Rough figures, taken from calculations and perturbed at random

Compound & Space group & System & Theory & Remark & Result \\
\hline
wurtzite GaN & - & Ga_i–B_Ga pair & approximate HSE06 hybrid DFT & - & Eb (neutral pair from neutral constituents, > 0 is attractive) 4.27 eV \\
Si & Fd-3m & Ni migration by the interstitial mechanism, diamond-cubic, charge 0 & approximate r2SCAN meta-GGA & - & ΔEm for 3D migration 0.39 eV \\
cubic GaAs & - & Si_As–Be_Ga pair & approximate HSE06 hybrid DFT & - & Eb (Be_Ga^- + Si_As^- + 2 h⁺ -> (Be_Ga-Si_As)^0, > 0 is attractive) -0.34 eV \\
anatase TiO2 & - & V_O–F_O pair & approximate HSE06 hybrid DFT & - & Eb (F_O^+ + V_O^2+ -> (F_O-V_O)^3+, > 0 is attractive) 0.24 eV \\
4H-SiC & - & Sc_Si–C_Si pair & approximate HSE06 hybrid DFT & - & (+/0) CTL above the VBM -0.05 eV \\
rhombohedral AlLaO3 & R-3c & Ca_La–Ca_La pair & approximate HSE06 hybrid DFT & - & Eb (Ca_La^- + Ca_La^- -> (Ca_La-Ca_La)^2-, > 0 is attractive) -0.23 eV \\
monoclinic HfO2 & P21/c & S_O–C_O pair & approximate HSE06 hybrid DFT & C_O–S_O(+4) may not be converged; a level of C_O–S_O may be missing & Eb (C_O^4+ + S_O^0 -> (C_O-S_O)^4+, > 0 is attractive) 1.3 eV \\
α-Al2O3 & - & Hf_Al–Ga_Al pair & approximate HSE06 hybrid DFT & - & Eb (Ga_Al^0 + Hf_Al^- -> (Ga_Al-Hf_Al)^-, > 0 is attractive) 2.43 eV \\
rutile SnO2 & P42/mnm & N_O–N_O pair & approximate HSE06 hybrid DFT & - & (0/-) CTL above the VBM 2.67 eV \\
HfZrO4 & Pc & W on Hf's site next to a vacancy of Hf, an ordered alloy & approximate HSE06 hybrid DFT & W_Hf–v_Hf(-4) may not be converged; W_Hf–v_Hf can rearrange into a lower defect; v_Hf can rearrange into a lower defect; a level of W_Hf–v_Hf may be missing & Eb (W_Hf^0 + V_Hf^4- -> (W_Hf-V_Hf)^4-, > 0 is attractive) -0.11 eV \\
alpha-quartz SiO2 & - & Hf_Si–B_Si pair & approximate HSE06 hybrid DFT & the host may rearrange around B_Si–Hf_Si(+1) & (+/0) CTL above the VBM 0.63 eV \\